Cu3TaTe3S (space group R3m); ML-r2SCAN and r2SCAN+rVV10; highest infrared-active longitudinal optical mode frequency: 404 cm^-1
Ti12InSi7 (space group Cc); ML-DFT-r2SCAN; imaginary part of the dielectric constant due to interband transitions at 3 eV: 13.8
La4CoCu2Ni (space group P-3m1); ML-DFT-r2SCAN; σ_abs/V for a small spherical nanoparticle in water at λ = 400–700 nm: 18.4 μm²/μm³
C4H6N6O (space group #9); ML-r2SCAN+rVV10 shifted to the HSE06 gap; optical birefringence at 589 nm: 0.27